Estimated by a model fitted to DFT

{"compound": "alpha-quartz silica", "system": "B-Zn pair (B_Si–Zn_Si)", "method": "ML-HSE06", "remark": "shallow levels aren't counted", "transition level above valence band (0/-1) [eV]": 1.87}
{"compound": "monoclinic hafnium oxide", "space_group": "P2_1/c", "system": "Sn-Fe pair (Sn_Hf–Fe_i)", "method": "ML-estimated HSE06", "binding energy (positive if they attract) (between neutral defects) [eV]": 0.24}
{"compound": "alpha-alumina", "space_group": "R-3c", "system": "C-N pair (C_O–N_i)", "method": "ML-HSE06", "remark": "shallow levels aren't counted", "transition level above valence band (+5/+3) [eV]": 1.05}
{"compound": "bixbyite scandium oxide", "space_group": "Ia-3", "system": "Te diffusing interstitially, neutral", "method": "ML-r2SCAN", "migration barrier [eV]": 1.37}
{"compound": "MgO", "space_group": "Fm-3m", "system": "As migration by the vacancy mechanism, rock-salt, on O's site, paired with a vacancy of O, charge +1", "method": "estimated r2SCAN", "migration barrier [eV]": 3.46}
{"compound": "3C-silicon carbide", "space_group": "F-43m", "system": "P diffusing interstitially, +3 charge state", "method": "surrogate r2SCAN", "migration barrier [eV]": 2.47}
{"compound": "IGZO", "space_group": "P2/m", "system": "Al-Na pair (Al_In–Na_i), alloy in an ordered configuration", "method": "ML-HSE06", "binding energy (positive if they attract) (Fermi level at mid-gap) [eV]": 0.16}
{"compound": "rutile tin dioxide", "space_group": "P4_2/mnm", "system": "Si diffusing interstitially, neutral", "method": "ML-r2SCAN", "migration barrier [eV]": 0.89}
{"compound": "c-silicon", "system": "Fe-Fe pair (Fe_i–Fe_i)", "method": "ML-predicted HSE06", "binding energy (positive if they attract) (Fe_i(+1) + Fe_i(+1) → Fe_i–Fe_i(+2)) [eV]": 0}
{"compound": "zinc-blende gallium arsenide", "space_group": "F-43m", "system": "Pd diffusing interstitially, +1 charge state", "method": "ML-predicted r2SCAN", "migration barrier [eV]": 0.22}
{"compound": "wurtzite BeO", "space_group": "P63mc", "system": "B on Be's site next to Mo on Be's site", "method": "ML-estimated HSE06", "binding energy (positive if they attract) (B_Be(-1) + Mo_Be(0) → B_Be–Mo_Be(-1)) [eV]": 1.79}
{"compound": "wurtzite zinc oxide", "space_group": "P6_3mc", "system": "Y-vacancy pair (Y_Zn–V_O)", "method": "estimated HSE06", "binding energy (positive if they attract) (Y_Zn(+1) + v_O(0) → Y_Zn–v_O(+1)) [eV]": -0.09}
{"compound": "zinc-blende CdTe", "space_group": "F-43m", "system": "C on Te's site next to a vacancy of Cd", "method": "ML-estimated HSE06", "binding energy (positive if they attract) (C_Te(-2) + v_Cd(-1) → C_Te–v_Cd(-3)) [eV]": -0.52}
{"compound": "HfZrO4", "space_group": "Pc", "system": "Sr on Hf's site next to W on Hf's site, an ordered alloy", "method": "ML-HSE06", "binding energy (positive if they attract) (Sr_Hf(-2) + W_Hf(-4) → Sr_Hf–W_Hf(-6)) [eV]": -0.77}
{"compound": "diamond-cubic Ge", "space_group": "Fd-3m", "system": "In on Ge's site next to Si on Ge's site", "method": "ML-predicted HSE06", "binding energy (positive if they attract) (between neutral defects) [eV]": 0}
{"compound": "cubic zinc telluride", "system": "F-Fe pair (F_Te–Fe_Zn)", "method": "ML-estimated HSE06", "binding energy (positive if they attract) (Fermi level at the valence band's top) [eV]": 0.22}